These calculated values have been blurred a little, so none is exact

approximate r2SCAN predicts that Sn_i carrying total charge 0 in C (Fd-3m) (diamond-cubic, unpaired electrons: 2) (remark: If the spin changes on the way, to 0 unpaired electrons, the barrier in r2SCAN could be as low as 5.76 eV; If the spin changes on the way, to 0 unpaired electrons, the barrier in HSE06 could be as low as 5.79 eV; In r2SCAN, in the smaller cell, this record's own spin lies at only 5.92 eV at the highest saddle of the path with 0 unpaired electrons) has a migration energy (in all three dimensions) of 6.97 eV.
approximate HSE06 gives the Be_Ga-Be_Ga pair in wurtzite GaN a binding energy of the complex formed via Be_Ga(-1) + Be_Ga(0) → Be_Ga–Be_Ga(-1) of -0.1 eV.